Calculated results with some random noise added

o-HfO$_{2}$ (#29), Zr on the Hf site paired with Sc on the Hf site by approximate HSE => (0/+) level's depth below the conduction band minimum 6.39 eV
rutile SnO$_{2}$ (#136), vacant Sn site paired with Sb on the Sn site by approximate HSE (remark: Sb_Sn–v_Sn can rearrange into a lower defect; v_Sn(-4) may not be converged; v_Sn can rearrange into a lower defect) => E$_{bind}$ for Sb$_{Sn}^{+}$ + Va$_{Sn}^{4-}$ → (Sb$_{Sn}$–Va$_{Sn}$)$^{3-}$ (energy cost of separating the pair) 2.26 eV
4H-SiC, Mg on the Si site paired with Cl on the C site by approximate HSE => E$_{bind}$ for neutral defects (energy cost of separating the pair) 6.07 eV
beta-Si3N4 (P63/m), O on N's site next to Si on N's site by approximate HSE => (-/0) level relative to the valence band maximum 3.68 eV
alpha-Al$_{2}$O$_{3}$ (#167), Ge on the Al site paired with Ca on the Al site by approximate HSE => (2-/0) level relative to the valence band maximum 6.27 eV
Si, Te on a lattice site paired with Ge on a lattice site by approximate HSE => E$_{bind}$ for p-type limit, E$_{F}$ = E$_{v}$ (energy cost of separating the pair) 0.2 eV
bixbyite In2O3 (Ia-3), Mg on In's site next to Zr on In's site by approximate HSE => E$_{bind}$ for neutral defects (energy cost of separating the pair) 1.7 eV
MgO (Fm-3m), B on Mg's site next to Sc on Mg's site by approximate HSE => E$_{bind}$ for p-type limit, E$_{F}$ = E$_{v}$ (energy cost of separating the pair) 0.01 eV
Ge, Ag$_{i}$ diffusion, +1 charge state by approximate HSE => migration barrier in all three dimensions 0.04 eV
InGaZnO$_{4}$ (#10), Sn on the In site paired with N on the O site, ordered alloy by approximate HSE => E$_{bind}$ for neutral defects (energy cost of separating the pair) 1.06 eV
AlN, Zn on the Al site paired with Ga on the Al site by approximate HSE => (0/+) level relative to the valence band maximum 0.18 eV
TiO$_{2}$ (#141), Cl$_{i}$ diffusion, anatase, +1 charge state by approximate HSE => migration energy barrier E$_{m}$ parallel to the (0 0 1) plane 1.21 eV
HfSiO4 (I41/amd), Si on Hf's site next to Y on Hf's site by approximate HSE => E$_{bind}$ for Si$_{Hf}^{2-}$ + Y$_{Hf}^{-}$ → (Si$_{Hf}$–Y$_{Hf}$)$^{3-}$ (energy cost of separating the pair) -0.57 eV
beta-Ga2O3 (C2/m), Li on Ga's site next to interstitial H by approximate HSE (remark: the host may rearrange around Li_Ga–H_i(+2)) => E$_{bind}$ for Li$_{Ga}^{+}$ + H$_{i}^{+}$ → (Li$_{Ga}$–H$_{i}$)$^{2+}$ (energy cost of separating the pair) 0.5 eV
GaN, interstitial Ga paired with B on the Ga site by approximate HSE (remark: B_Ga–Ga_i(+3) has rearranged away from the named sites) => E$_{bind}$ for B$_{Ga}^{0}$ + Ga$_{i}^{3+}$ → (B$_{Ga}$–Ga$_{i}$)$^{3+}$ (energy cost of separating the pair) 3.19 eV
tetragonal SrTiO3 (I4/mcm), Al on Ti's site next to F on O's site by approximate HSE (remark: sensitive to the host's soft mode; the perfect host can distort, which the reference lacks) => E$_{bind}$ for E$_{F}$ = E$_{v}$ + E$_{g}$/2 (energy cost of separating the pair) -0.01 eV